Calculated results with some random noise added

approximate HSE06 predicts that the Ga_Hf-Ga_Hf complex in HfZrO4 in Pc (an ordered alloy) (remark: the host may rearrange around Ga_Hf–Ga_Hf(0)) has an energy gain upon Ga_Hf(0) + Ga_Hf(0) → Ga_Hf–Ga_Hf(0) of 1.53 eV.
approximate HSE06 predicts that a nearest-neighbor pair of Sb in place of one Si atom and substitutional C on the Si sublattice in diamond cubic Si in Fd-3m has a binding energy (positive if they attract) (Fermi level at the conduction band's bottom) of -0.14 eV.
approximate HSE06 gives the nearest-neighbour pair of one Zr atom in place of a host Hf atom and Nb at a site normally held by Hf in monoclinic HfO2 a binding energy (positive if they attract) (Fermi level at the conduction band's bottom) of -0.05 eV.
approximate HSE06 gives a single P atom replacing Ge paired with a single Ge vacancy at nearest-neighbour distance in diamond-cubic Ge an association energy for P_Ge(+1) + v_Ge(-1) → P_Ge–v_Ge(0) of 0.75 eV.
approximate HSE06 gives the first-neighbour pair formed by an extra F atom between lattice sites and the C-on-O substitution in monoclinic ZrO2 in P21/c (remark: C_O–F_i(0) can rearrange into a lower defect; the host may rearrange around C_O–F_i(0); C_O–F_i can rearrange into a lower defect; the host may rearrange around F_i(0); F_i can rearrange into a lower defect) a binding energy in the neutral charge state of 3.47 eV.
approximate HSE06 predicts that a nearest-neighbor pair of La substituting for Al and La in place of one Al atom in α-Al2O3 has a binding energy of the complex formed via La_Al(0) + La_Al(0) + e⁻ → La_Al–La_Al(-1) of 0 eV.
approximate HSE06 gives Zr on the In sublattice immediately neighbouring the V_O defect in bixbyite In2O3 a binding energy (positive if they attract) (Zr_In(+1) + v_O(+1) → Zr_In–v_O(+2)) of -1.32 eV.
approximate HSE06 predicts that the V_Al defect with substitutional Ga on the Al site as its nearest neighbour in wurtzite AlN in P63mc (remark: Ga_Al–v_Al can rearrange into a lower defect; v_Al can rearrange into a lower defect) has a binding energy (attraction positive) for Ga_Al(0) + v_Al(-1) → Ga_Al–v_Al(-1) of 0.5 eV.
approximate HSE06 predicts that the Ga_Zn substitutional defect as a nearest neighbour of H at an interstitial site in InGaZnO4 in P2/m (an ordered alloy) has a binding energy associated with Ga_Zn(+1) + H_i(+1) → Ga_Zn–H_i(+2) of -0.9 eV.
approximate HSE06 predicts that a complex of Mg occupying one Si site and H at an interstitial site at nearest-neighbour separation in α-quartz SiO2 has an energy lowering upon pairing, Mg_Si(-2) + H_i(+1) → Mg_Si–H_i(-1) of 3.3 eV.
approximate DFT-HSE06 predicts that a complex of a vanadium dopant on a Si site and a F dopant on a C site in 4H-silicon carbide has a pairing energy (positive if bound) for F_C• + vanadium_Si• -> (F_C-vanadium_Si)•• of 1.71 eV.
approximate HSE06 predicts that the N monovacancy directly beside a single Mn atom replacing Ga in wurtzite GaN has a fixed-charge binding energy for Mn_Ga(0) + v_N(+1) → Mn_Ga–v_N(+1) of 0.48 eV.
approximate HSE06 gives Cl on S's site next to F on S's site in 2H-MoS2 in P63/mmc a neutral-state association energy of 0.98 eV.
approximate HSE06 predicts that Be at a Ga site next to Zr on the Ga site in β-Ga2O3 has a binding energy of the pair in charge state +1 of -0.44 eV.
approximate HSE06 gives Sr replacing a La atom beside Sr replacing a La atom in rhombohedral LaAlO3 a binding energy (positive if they attract) (between neutral defects) of 0.28 eV.
approximate HSE06 gives the nearest-neighbour configuration of Re on the W sublattice and the Cl-on-S substitution in 2H-WS2 (remark: the donor level of Re_W is probably too deep) a Fermi-level-dependent binding energy at mid-gap of 0.43 eV.
approximate HSE06 predicts that a selenium atom occupying an arsenic site beside boron replacing a gallium atom in zinc-blende GaAs in F-43m has a binding energy of the +1 complex of -0.11 eV.
approximate HSE06 gives Ti occupying one Hf site paired with the La-on-Hf substitution at nearest-neighbour distance in HfSiO4 in I41/amd a pair binding energy for a Fermi level at the valence band's top of 0.31 eV.
approximate HSE06 gives C in place of one N atom next to Ti on the Si site in β-Si3N4 a complex binding energy, C_N(-1) + Ti_Si(-1) → C_N–Ti_Si(-2) of -1 eV.